Surrogate-model predictions (not simulated directly)

Calculations on the SnP3/Ge (111) interface with ML-r2SCAN with HSE06 band edges (remark: this method failed a lab check) yield a Schottky barrier height for electrons of 0.4 eV.

Calculations on AsBa2La (space group P-3m1) with ML-r2SCAN+rVV10 yield a bulk modulus B of 15 GPa.

Calculations on MgGa2Bi2As2 (magnesium gallium bismuth arsenide) (space group R3m) with ML-DFT-r2SCAN (remark: without LO-TO splitting) yield a highest optical phonon frequency at Γ of 268 cm⁻¹.

With an ML model of a learned potential, we obtain for amorphous Ge34As66 a ρ_mass of 4.8 g/cc.